Surrogate-model predictions

{"formula": "P6/mmm YB2(10-11)/Pm-3m BaMoO3(111)", "xc": "estimated r2SCAN+rVV10", "work of separation [J/m²]": 3.19}
{"formula": "Pa-3 CuS2(110)/Cmcm FeAl6(001)", "xc": "estimated r2SCAN+rVV10", "work of separation [J/m²]": 2.95}
{"formula": "R-3m KNdS2(10-14)/F-43m InP(100)", "xc": "estimated r2SCAN+rVV10", "work of separation [J/m²]": 0.78}
{"formula": "Pm-3n V3Si(110)/Ia-3 AgSbF6(110)", "xc": "estimated r2SCAN+rVV10", "remark": "this method failed a lab check: work of separation", "work of separation [J/m²]": 4.37}
{"formula": "Fm-3m K2SnCl6(100)/P212121 ZnO2H2(001)", "xc": "estimated r2SCAN+rVV10", "work of separation [J/m²]": 0.43}
{"formula": "P21/c Pd7Se2(10-1)/Fm-3m RbF(100)", "xc": "estimated r2SCAN+rVV10", "remark": "this method failed a lab check: work of separation", "work of separation [J/m²]": 0.43}
{"formula": "P63/mcm Zr5Si3(10-10)/Fm-3m HoAs(100)", "xc": "estimated r2SCAN+rVV10", "work of separation [J/m²]": 2.18}
{"formula": "P6/mmm ScB2(0001) on R-3c NdAlO3(0001)", "xc": "estimated r2SCAN+rVV10", "remark": "this method failed a lab check: work of separation", "work of separation [J/m²]": 2.3}
{"formula": "P63/mmc SrCuAs(10-10)/I-42d MgGeAs2(001)", "xc": "estimated r2SCAN+rVV10", "work of separation [J/m²]": 1.35}
{"formula": "Pm-3m ErMg(100)/Pnnm InS(100)", "xc": "estimated r2SCAN+rVV10", "remark": "this method failed a lab check: work of separation", "work of separation [J/m²]": 3.17}
{"formula": "P63/mmc Ti(10-10) on Fm-3m PbS(111)", "xc": "estimated r2SCAN+rVV10", "remark": "this method failed a lab check: work of separation", "work of separation [J/m²]": 2.88}
{"formula": "P4/mmm FePt(100) on Pm-3m HoTl(100)", "xc": "estimated r2SCAN+rVV10", "work of separation [J/m²]": 4.38}